Properties predicted by machine learning for known or invented materials

amorphous SiO2/HfO2 with an oxide layer of 50% Pr and 50% Sr / ML-r2SCAN (remark: a learned potential made the glass; this method failed a lab check; the HfO2 is largely crystalline) / Vt shift: -0.948 V
cubic PbS (100) covered by B1 NdTe (100) / ML-r²SCAN+rVV10 (remark: this method failed a lab check) / W_sep: 0.83 J/m^2
cubic NiAl (110)/tetragonal Cu2CdSiTe4 (110) contact / ML-r²SCAN+rVV10 with HSE06 band edges (remark: this method failed a lab check) / n-SBH: 0.59 eV
In in Cu at 900 K / ML-r2SCAN / free energy change per solute atom on segregation from the bulk to grain boundaries: -0.54 eV
bilayer NbMn2Te3 / ML-r²SCAN+rVV10 (remark: this method failed a lab check) / work of separation W_sep: 0.329 J/m^2
Tl2SeO3 (11-2) surface in C2/m, from the bulk band edges / ML-r2SCAN / VBM depth below vacuum: 5.46 eV
K2Sr4AlSi4Ge5 in P4/mmm / ML-r2SCAN / ħω_p: 3.03 eV
amorphous Y0.9Ge0.1O1.13N0.28 on GaSb / ML-r²SCAN with hybrid band edges (remark: a learned potential made the glass; this method failed a lab check) / conduction band discontinuity ΔEc (positive if higher in the insulator): 1.74 eV
Dy3SnC in Pm-3m / ML-r2SCAN / bulk resistivity at room temperature: 32.9 μΩ-cm
HfSn on 3C-SiC(001) / ML-r2SCAN / interface energy: 1.58 J/m^2
amorphous Al64Y15Si12Ti9 oxide / ML-r2SCAN (remark: a learned potential made the glass) / formation energy per atom (ΔEf): -3.22 eV atom⁻¹
amorphous Y0.56Si0.44O0.69N0.69 / ML-r²SCAN+rVV10 (remark: a learned potential made the glass) / formation energy per atom (E_form): -2.50 eV atom⁻¹